Machine-learning estimates, not calculations

InGaZnO4 in P2/m, B on Zn's site next to a vacancy of Ga, an ordered alloy
functional: ML-predicted HSE06
remark: shallow levels aren't counted
transition level above valence band (+1/-1): 1.33 eV

monoclinic ZrO2, Cu_Zr-V_O complex
functional: ML-estimated HSE06
remark: shallow levels aren't counted
0/-1 level, VBM-referenced: 2.52 eV

beta-Ga2O3, Ti occupying one Ga site adjacent to N at an interstitial site
functional: ML-predicted HSE06
remark: shallow levels aren't counted
position of the +3/+2 level above the VBM: 0.72 eV

wurtzite GaN, Fe replacing a Ga atom next to interstitial Ni
functional: ML-HSE06
remark: shallow levels aren't counted
E(0/-1) − E_VBM: 2.63 eV

Si2N2O in Cmc21, single Si vacancy as a nearest neighbour of a single Sc atom replacing Si
functional: ML-estimated HSE06
remark: shallow levels aren't counted
-3/-4 thermodynamic level (from VBM): 4.42 eV

α-Al2O3, Cu on Al's site next to Fe on Al's site
functional: surrogate HSE06
remark: shallow levels aren't counted
(0/-1) level measured from the valence band maximum: 1.66 eV

3C-SiC, S on C's site next to Se on Si's site
functional: ML-predicted HSE06
remark: shallow levels aren't counted
(+4/+3) level measured from the valence band maximum: 0.51 eV

zinc-blende ZnTe, nearest-neighbour configuration of Ti at a site normally held by Zn and the H_i defect
functional: ML-predicted HSE06
remark: shallow levels aren't counted
+2/+1 ionization level above the VBM: 0.19 eV

monoclinic HfO2 in P21/c, Se replacing an O atom beside a Lu_Hf substitution
functional: estimated HSE06
remark: shallow levels aren't counted
ε(+7/+5) − E_V: 0.49 eV

zinc-blende CdTe in F-43m, nearest-neighbor pair of an extra, interstitial H atom and substitutional Br on the Te sublattice
functional: ML-predicted HSE06
remark: shallow levels aren't counted
position of the +2/0 level above the VBM: 0.88 eV

h-BN in P63/mmc, Zr_B substitutional defect and substitutional P on the N site side by side
functional: estimated HSE06
remark: shallow levels aren't counted
thermodynamic +3/+1 level above the valence band: 0.3 eV

wurtzite AlN, Hf on Al's site next to Mn on Al's site
functional: ML-HSE06
remark: shallow levels aren't counted
ε(+2/+1) referenced to the valence band edge: 0.76 eV